Machine-learning estimates, not calculations

monoclinic HfO2 [P21/c], N on O's site next to Ni on Hf's site by ML-predicted HSE06 (remark: shallow levels aren't counted) → charge-state transition level (−/3−) referenced to the VBM 2.65 eV
alpha-quartz silicon dioxide, Hᵢ–Cᵢ by ML-HSE06 (remark: shallow levels aren't counted) → charge-state transition level (3+/+) referenced to the VBM 1.09 eV